Al5BiP4 (P21), (100) surface plane
functional: ML-r2SCAN
ionization energy: 5.5 eV

SbNSe3 (P-1), (101) surface plane
functional: ML-r2SCAN+rVV10
ionization energy: 5.5 eV

MgCu2O2 (I41/amd), (100) surface plane
functional: ML-r2SCAN
ionization energy: 4.2 eV

Rb2PtSe2 (Immm), (011) surface plane
functional: ML-r2SCAN+rVV10
ionization energy: 3.0 eV

LuMgPTe (Pnma), (100) surface
functional: ML-r2SCAN+rVV10
ionization energy: 5.2 eV

NaSrCrF6 (P212121), (010) surface plane
functional: ML-r2SCAN+U
ionization energy: 6.4 eV

Li2Cu2ZrSe4 (I-42m), (100) surface plane
functional: ML-r2SCAN
ionization energy: 5.0 eV

Ag2FeInTe4 (I-42m), (001) surface plane
functional: ML-r2SCAN
ionization energy: 5.2 eV

KRbTl4F14 (I212121), (102) surface
functional: ML-r2SCAN
ionization energy: 8.6 eV

Cu2ZnSiO4 (Pmn21), (122) surface plane
functional: ML-r2SCAN
ionization energy: 4.9 eV

MgSe (P63mc), (11-20) surface
functional: ML-r2SCAN
ionization energy: 6.5 eV

NASICON-type NaMo2(PO4)3, (0001) surface plane
functional: ML-r2SCAN+rVV10
ionization energy: 4.6 eV

Cs2SbTe2 (Ibam), (101) surface plane
functional: ML-r2SCAN
ionization energy: 3.3 eV

NiSe2O7 (P21/c), (001) surface plane
functional: ML-r2SCAN+U
ionization energy: 8.7 eV

Y4N3F3 (I213), (310) surface
functional: ML-r2SCAN+rVV10
ionization energy: 3.7 eV

K2RbAs (Cmcm), (100) surface plane
functional: ML-r2SCAN+rVV10
ionization energy: 1.7 eV

AlSn2Ge2SbO12 (P-1), (11-1) surface plane
functional: ML-r2SCAN
ionization energy: 7.7 eV

Rb3TlMo4O8F12 (Imma), (110) surface plane
functional: ML-r2SCAN+rVV10
ionization energy: 7.0 eV

SnTe (Pnma), (100) surface plane
functional: ML-r2SCAN
ionization energy: 4.4 eV

Cs2SrH4 (Pbam), (110) surface plane
functional: ML-r2SCAN+rVV10
ionization energy: 3.6 eV

ZnS2O7 (P-1), (001) surface
functional: ML-r2SCAN
ionization energy: 9.0 eV

BaIn4Bi4As4S7 (P-1), (1-23) surface plane
functional: ML-r2SCAN+rVV10
ionization energy: 5.1 eV

SrZnCl4 (I41/a), (103) surface
functional: ML-r2SCAN
ionization energy: 7.6 eV

K2BeSiO4 (F-43m), (110) surface plane
functional: ML-r2SCAN
ionization energy: 4.0 eV

RbNa2SnF8 (P2/m), (10-1) surface plane
functional: ML-r2SCAN+rVV10
ionization energy: 8.7 eV

MgAgAs (I-4c2), (001) surface plane
functional: ML-r2SCAN
ionization energy: 4.5 eV

RbYMnWO6 (P21), (100) surface plane
functional: ML-r2SCAN+U+rVV10
ionization energy: 2.5 eV

GaNO4 (Cmcm), (112) surface plane
functional: ML-r2SCAN
ionization energy: 8.0 eV

SrCaNBr (R-3m), (02-21) surface plane
functional: ML-r2SCAN+rVV10
ionization energy: 3.5 eV

Ba2CaPbSe4 (P2/m), (011) surface plane
functional: ML-r2SCAN+rVV10
ionization energy: 4.3 eV

RbNbO3 (Amm2), (100) surface plane
functional: ML-r2SCAN+rVV10
ionization energy: 4.4 eV

Ca3(PO4)2 (P21/c), (011) surface plane
functional: ML-r2SCAN
ionization energy: 5.8 eV